# Approximate values from a learned model (not first-principles results)

ML-HSE06 on a learned potential's paths gives Mg migration by the interstitial mechanism in MgTiO3 in Pmmn (charge: 2, path: the easiest) an E_mig of 1.20 eV. ML-r²SCAN+rVV10 gives Rb2YPa2S7 in #5 an effective mass of a hole (m*_h) of 25.2 m0.